Machine-learning estimates, not calculations

formula  space group  case  theory  migration barrier [eV]
Si2N2O  Cmc21  Mn migration by the interstitial mechanism, orthorhombic, charge +1  surrogate r²SCAN  0.33